Surrogate-model predictions

- wurtzite AlN (P63mc), tellurium–nitrogen defect pair (Te_N–N_i): estimated HSE06 (remark: shallow levels aren't counted) transition level above valence band (+1/0) 1.99 eV
- monoclinic ZrO2 (P21/c), germanium–chromium defect pair (Ge_Zr–Cr_i): ML-predicted HSE06 (remark: shallow levels aren't counted) transition level above valence band (0/-1) 3.53 eV
- zinc-blende SiGe, selenium–tin defect pair (Se_Ge–Sn_Ge), an ordered alloy: surrogate HSE06 (remark: shallow levels aren't counted) transition level above valence band (+2/+1) 0.69 eV
- cubic BAs (F-43m), Si on As's site next to Ta on B's site: ML-predicted HSE06 (remark: shallow levels aren't counted) transition level above valence band (+1/0) 1.23 eV
- 4H-SiC (P63mc), sulfur–titanium defect pair (S_C–Ti_C): surrogate HSE06 (remark: shallow levels aren't counted) transition level above valence band (+1/0) 2.81 eV
- beta-Si3N4, tantalum–hydrogen defect pair (Ta_Si–H_i): estimated HSE06 (remark: shallow levels aren't counted) transition level above valence band (+2/0) 2.11 eV
- theta-Al2O3, carbon–oxygen defect pair (C_Al–O_i): surrogate HSE06 (remark: shallow levels aren't counted) transition level above valence band (+2/+1) 0.76 eV
- diamond cubic Si, phosphorus–palladium defect pair (P_Si–Pd_Si): ML-predicted HSE06 (remark: shallow levels aren't counted) transition level above valence band (+1/0) 0.55 eV
- 2H-MoS2, indium–chlorine defect pair (In_Mo–Cl_i): ML-predicted HSE06 (remark: shallow levels aren't counted) transition level above valence band (0/-1) 0.09 eV
- 2H-WSe2, lutetium–zinc defect pair (Lu_W–Zn_W): ML-HSE06 (remark: shallow levels aren't counted) transition level above valence band (-1/-2) 0.79 eV
- HfZrO4 (Pc), Al on Zr's site next to Mg on Zr's site, an ordered alloy: surrogate HSE06 (remark: shallow levels aren't counted) transition level above valence band (-1/-3) 1.74 eV
- cubic diamond (C), aluminum–nickel defect pair (Al_C–Ni_i): ML-HSE06 (remark: shallow levels aren't counted) transition level above valence band (+1/0) 0.92 eV
- monoclinic HfO2 (P21/c), Ti on Hf's site next to interstitial Cu: estimated HSE06 (remark: shallow levels aren't counted) transition level above valence band (+2/+1) 2.39 eV
- zinc-blende ZnS, defect pair of zinc-site boron and sulfur-site chlorine: surrogate HSE06 (remark: shallow levels aren't counted) transition level above valence band (+2/0) 2.41 eV
- zinc-blende InP (F-43m), vacancy of P next to interstitial Na: ML-estimated HSE06 (remark: shallow levels aren't counted) transition level above valence band (+2/0) 0.8 eV
- β-Ga2O3 (C2/m), gallium–gallium defect pair (Ga_i–Ga_i): ML-estimated HSE06 (remark: shallow levels aren't counted) transition level above valence band (+2/0) 4.02 eV
- wurtzite GaN (P63mc), iron–gallium defect pair (Fe_Ga–Ga_i): ML-estimated HSE06 (remark: shallow levels aren't counted) transition level above valence band (+3/+2) 0.6 eV
- rutile GeO2, carbon–copper defect pair (C_i–Cu_i): ML-estimated HSE06 (remark: shallow levels aren't counted) transition level above valence band (+1/0) 3.46 eV
- fluorite CeO2, indium–zirconium defect pair (In_Ce–Zr_Ce): ML-HSE06 (remark: shallow levels aren't counted) transition level above valence band (0/-1) 0.94 eV
- HfSiO4 (I41/amd), carbon–iron defect pair (C_O–Fe_Hf): ML-predicted HSE06 (remark: shallow levels aren't counted) transition level above valence band (-1/-2) 4.21 eV
- zinc-blende GaAs (F-43m), silicon–tellurium defect pair (Si_Ga–Te_As): ML-HSE06 (remark: shallow levels aren't counted) transition level above valence band (+2/0) 1.22 eV
- bixbyite In2O3, arsenic–vacancy defect pair (As_O–V_In): surrogate HSE06 (remark: shallow levels aren't counted) transition level above valence band (+4/+2) 1.6 eV
- wurtzite BeO (P63mc), As on Be's site next to S on O's site: ML-predicted HSE06 (remark: shallow levels aren't counted) transition level above valence band (+1/-1) 5.88 eV
- 2H-WS2 (P63/mmc), sodium–niobium defect pair (Na_W–Nb_W): ML-HSE06 (remark: shallow levels aren't counted) transition level above valence band (0/-1) 0.06 eV
- zinc-blende GaSb (F-43m), manganese–vacancy defect pair (Mn_Ga–V_Ga): surrogate HSE06 (remark: shallow levels aren't counted) transition level above valence band (-2/-3) 0.46 eV
- B4 ZnO, fluorine–nitrogen defect pair (F_O–N_O): ML-HSE06 (remark: shallow levels aren't counted) transition level above valence band (+1/0) 0.9 eV
- InGaZnO4 (P2/m), rhenium–silicon defect pair (Re_Ga–Si_Zn), an ordered alloy: ML-HSE06 (remark: shallow levels aren't counted) transition level above valence band (+4/+3) 1.71 eV
- hexagonal BN, fluorine–hydrogen defect pair (F_N–H_i): ML-predicted HSE06 (remark: shallow levels aren't counted) transition level above valence band (+1/0) 4.21 eV
- quartz (SiO2) (P3221), scandium–oxygen defect pair (Sc_Si–O_i): estimated HSE06 (remark: shallow levels aren't counted) transition level above valence band (+2/+1) 0.44 eV
- bixbyite Y2O3, carbon–hafnium defect pair (C_Y–Hf_Y): ML-predicted HSE06 (remark: shallow levels aren't counted) transition level above valence band (+3/+2) 0.41 eV
- hexagonal La2O3 (P-3m1), phosphorus–vacancy defect pair (P_O–V_O): ML-predicted HSE06 (remark: shallow levels aren't counted) transition level above valence band (+5/+3) 2.11 eV